Rough figures, taken from calculations and perturbed at random.

Within the approximate HSE06 approximation, the E_mig for 3D diffusion for Ti diffusing interstitially in GaAs (2+ charge state, unpaired electrons: 2) takes the value about 1.85 eV.
The valence band step from WSSe to MoO₃ for WSSe on MoO3 (remark: unreliable, as it has next to no gap; this method failed a lab check: barrier for holes), according to approximate r2SCAN+rVV10 with HSE06 band edges, is -2.98 eV.
Here the pair binding energy ((Br_{Te}-V_{Cd})⁻ from Br_{Te}⁺ + V_{Cd}²⁻, positive = bound) for the Br_{Te}–V_{Cd} center in CdTe is given by approximate HSE06 as 0.79 eV.
The predicted migration barrier ΔEm in all three dimensions (upper limit) for S migration by the vacancy mechanism in HfO2 (Pca21, polar orthorhombic, on O's site, paired with a vacancy of O, charge +2), using approximate r²SCAN, is about 2.11 eV.
Based on approximate HSE06, the pair binding energy ((C_{O}-Sc_{Zr})³⁺ from C_{O}⁴⁺ + Sc_{Zr}⁻, positive = bound) for C on O's site next to Sc on Zr's site in monoclinic ZrO2 (P21/c) (remark: C_O–Sc_Zr(+3) has rearranged away from the named sites; the host may rearrange around C_O(+4)) is estimated at about 1.46 eV.
The approximate HSE06 + SOC prediction for the valence band step from In₀.₀₆₂₅Al₀.₉₃₇₅As to Al₀.₈₁₂₅Ga₀.₁₈₇₅As of the AlGaAs (Al fraction 0.8125)/InAlAs (In fraction 0.0625) heterojunction, coherently strained to (001)-oriented AlAs₀.₅₆₂₅P₀.₄₃₇₅ is 0.2 eV.
In this work, the n-SBH change for the Sn-for-Si substitution in layer 1 of a-Ti₀.₆₂Si₀.₃₈/Si interface sample 2 (site 1, NN: 2 Ti + 5 Si) at the approximate HSE06 + SOC level is about -0.11 eV.
Q: What is the approximate r²SCAN (2−/0) CTL above the VBM for the point defect V_{Ge} in alpha-quartz GeO₂ (P3₁21, trigonal) (remark: v_Ge can rearrange into a lower defect)? A: 2.67 eV.
If you need the metastable (0/+) CTL below the CBM for the C_{O}–La_{Al} center in alpha-Al₂O₃, approximate HSE06 gives 4.86 eV.
Within the approximate HSE06 approximation, the pair binding energy (neutral defects, positive = bound) for Mg on Zn's site next to Si on Zn's site in wurtzite ZnO (P63mc) takes the value -0.18 eV.
The unrelaxed W_sep for Cd₃Rh deposited on a-HfO₂ (remark: a learned potential made the glass), according to approximate r²SCAN, is 0.1 J/m^2.
Checked the approximate r²SCAN highest saddle-point energy for solute jumps for diffusion of the Mn_{Ni}-V_{Ni} complex in Ni and got 0.33 eV.
